# Neural-network predictions (not simulated directly)

ML-DFT-HSE06 gives CaMg2(PO4)2 (R-3, no. 148) a clamped-ion dielectric permittivity ε(∞) of 2.68.

ML-DFT-r2SCAN predicts that Zr7AlRu (Cmmm, no. 65) has a bulk modulus K of 107 GPa.

ML-r2SCAN+rVV10 predicts that MgZnAsN (P21/c) has an estimated band-gap energy of 0.22 eV.

ML-r2SCAN with HSE06 band edges predicts that S vacancy in Ba7MgW7S7O35F16 (P-1) (in the growth that favours it most) (remark: further charges may be stable) has a formation energy ΔE_f with the Fermi level at the center of the bandgap of 2.87 eV.